| formula | symmetry | theory | interband ε_2 at 1.5 eV |
|---|---|---|---|
| calcium aluminum carbide (CaAlC2) | P-31m | ML-r²SCAN | 5.0 |
| In-Ga-Sn compound InGa2Sn | Pmmn | ML-r²SCAN | 41 |
| titanium scandium selenide (Ti2ScSe) | R3m | ML-r²SCAN | 25 |
| La4GeAs2Se | C2/m | ML-r2SCAN+rVV10 | 9 |
| hafnium zirconium zinc nitride (HfZrZnN) | R3m | ML-r²SCAN | 25 |
| Sc-Mg-Ag compound Sc4Mg5Ag2 | P2/m | ML-r²SCAN | 18 |
| IrRhGe2 | Pmc21 | ML-r²SCAN | 15 |
| Ti2Ni6Ge10C | P-4m2 | ML-r²SCAN | 28 |
| Lu14PtRh3SeS3 | P1 | ML-r²SCAN | 20 |
| Sc-Mg-Y-Ir compound ScMgYIr | F-43m | ML-r²SCAN | 11 |
| lanthanum gallium carbide (La3GaC2) | P63/mmc | ML-r²SCAN | 17 |
| Be3Rh2Cu2 | R-3m | ML-r²SCAN | 24 |